Values estimated by a neural network for real and hypothetical materials (not simulated directly):

| compound | symmetry | case | method | remark | result |
|---|---|---|---|---|---|
| tetragonal Ba2Tl2O5 | P4mm, tetragonal | - | ML-HSE06, on the structure from r2SCAN | - | ion-clamped dielectric constant from the HSE06 hybrid functional 4.72 |
| CuAu(101) on BaO-ended BaZrO3(001) (cubic perovskite structure) | - | - | ML-r2SCAN+rVV10 with HSE06 band edges | - | Schottky barrier to the conduction band 2.30 eV |
| monoclinic SrNi4(TeO3)4F2 | C2/c, monoclinic | - | ML-HSE06 hybrid DFT | - | estimated energy band gap 4.43 eV |
| cubic Zr3Au4Sn4 | P-43m, cubic | - | ML-r2SCAN meta-GGA | - | compression modulus 106 GPa |
| Pnma NdBO3(101) on top of Pnnm Bi2O2S(110) | - | - | ML-r2SCAN+rVV10 with HSE06 band edges | 4f levels left out | valence band lineup (NdBO3 measured from Bi2O2S) -1.72 eV |
| 87.9MgO–9.9Al2O3–2.2HfO2 glass (mol%) | - | - | ML-r2SCAN+rVV10 | a learned potential made the glass | per-atom formation energy -2.97 eV per atom |
| monoclinic Ag2ZnSiTe3S | Cm, monoclinic | Te vacancy (V_Te), in the growth that favours it most | ML-r2SCAN with HSE06 band edges | further charges may be stable | formation energy with the Fermi level at midgap 1.69 eV |
| Mg3CaTi4O12 | I4mm | (100) surface, from the bulk band edges | ML-HSE06 hybrid DFT | - | ionisation energy 7.23 eV |
| cubic Zr7ReN8 | Fm-3m, cubic | - | ML-r2SCAN, from the Fermi surface | - | average plasma frequency 5.63 eV |
| amorphous Dy0.8Ca0.2O1.4 gate dielectric on InGaAs2 | - | - | ML-r2SCAN with hybrid band edges | a learned potential made the glass; this method failed a lab check; 4f levels left out | conduction-band offset ΔE_c (Dy0.8Ca0.2O1.4 relative to InGaAs2) 2.43 eV |
| rhombohedral ZnS2O6F2 | R-3, rhombohedral | - | ML-r2SCAN meta-GGA | - | CBM effective mass 0.62 m0 |
| triclinic C9H6N6 | P-1, triclinic | - | ML-r2SCAN meta-GGA | - | compression modulus 10.6 GPa |
| 38.9In2O3–38.9WO3–22.2CaO glass (mol%) | - | - | ML-r2SCAN+rVV10 | a learned potential made the glass | mass per unit volume 6.41 g/cm3 |
| monolayer ZrSe2 on Sb(0001) | - | - | ML-r2SCAN+rVV10 with HSE06 band edges | this method failed a lab check | Schottky barrier to the conduction band 0.21 eV |
| orthorhombic Ba4SbAsO | Cmc2_1, orthorhombic | at 300 K | ML-r2SCAN+rVV10 | - | lattice thermal conductivity without isotope scattering 0.92 W/mK |
| monoclinic Li3Ni2CoO6 | P2/m, monoclinic | - | ML-HSE06, on the structure from r2SCAN+U | - | ε_inf 5.54 |